Approximate values: calculated results with some random noise added.

Next is the In-for-Si substitution at plane 2, site 3 (4-fold coordinated by Si) in a-Ti0.33Si0.67-on-Si contact sample 4, where approximate r2SCAN (VASP, relaxed, spin orbit: False) puts the electron barrier height shift at about 0.26 eV.
Approximate HSE06 with spin–orbit coupling puts the electron barrier height shift for substitutional Al on Si site 1 (2 Ti and 4 Si neighbors) in the film of the amorphous Ti0.50Si0.50/Si contact (sample 6) at about 0.2 eV.
Density functional theory with approximate HSE06 (VASP, unrelaxed, k points: 4, spin orbit: False) puts the electron barrier height shift for the In-for-Si substitution at plane 5, site 3 (4-fold coordinated by Si) in a-Ti0.50Si0.50-on-Si contact sample 8 at about 1.1 eV.
In the case of a-Ti0.50(Si,Ge)0.50/Si0.5Ge0.5 contact sample 17 with interstitial P in the film (site 3, neighbors: 2 Ti, 2 Ge, 2 Si), the electron barrier height shift from approximate HSE06 (VASP, unrelaxed, k points: 2) is 0.06 eV.
As for the phosphorus impurity in a cavity of the amorphous Zr0.50Si0.50 overlayer at its contact with the silicon substrate (site 2, neighbouring 3 Zr and 3 Si, sample 2), the electron barrier height shift with approximate r2SCAN (Ansatz, on VASP's structure, k points: 4) comes out at about 0.35 eV.
Estimated electron barrier height shift for Al substituting for Ge in the amorphous Ti0.50(Si,Ge)0.50 contact film on Si0.5Ge0.5 (site 17 with 5 Ti, 1 Ge and 3 Si neighbors, wide sample 3) (approximate r2SCAN (Ansatz, on VASP's structure, k points: 3)): -0.03 eV.
Checked the approximate r2SCAN (VASP, unrelaxed, cutoff ev: 500, datasets: semicore) electron barrier height shift for substitutional Ga on Si site 5 (2 Ti and 3 Si neighbours) in plane 1 of the a-Ti0.50Si0.50/Si contact (wide sample 9) and got 0.1 eV.
The value we adopt for the approximate r2SCAN (VASP, relaxed, spin orbit: False) electron barrier height shift of Sn for Si in the film (site 9, with 7 Ti and 2 Si as neighbours) at a contact of amorphous Ti0.62Si0.38 on Si, sample 3 is 0.47 eV.
